Task: estimate the ML-r2SCAN meta-GGA result for MnSnO4 [I41md, no. 109] (remark: without LO-TO splitting).
Answer: highest zone-center phonon frequency 783 cm⁻¹

Task: estimate the ML-r2SCAN meta-GGA result for Sr2YBiO6 [C2/m, no. 12].
Answer: mean electron effective mass 0.6 electron masses